Ca<sub>8</sub>VZnRh<sub>2</sub> (P4mm) by ML-r²SCAN → universal anisotropy index A^U 0.4
NaAcSe<sub>2</sub> (R-3m) by ML-r²SCAN+rVV10 → universal anisotropy index A^U 0.7
Ti<sub>3</sub>B<sub>2</sub> (P4/mbm) by ML-r²SCAN → universal anisotropy index A^U 0.14
LuPdNa (P-62m) by ML-r²SCAN → universal anisotropy index A^U 0.6
EuGeTe<sub>3</sub> (P-1) by ML-r²SCAN+rVV10 → universal anisotropy index A^U 1.7
RhIr<sub>3</sub>Si<sub>2</sub> (P-4m2) by ML-r²SCAN → universal anisotropy index A^U 1.0
Nb<sub>2</sub>Mn<sub>3</sub>Ir (P6<sub>3</sub>/mmc) by ML-r²SCAN → universal anisotropy index A^U 0.05
GaAg2Bi6Te (R-3) by ML-r²SCAN+rVV10 → universal anisotropy index A^U 2.4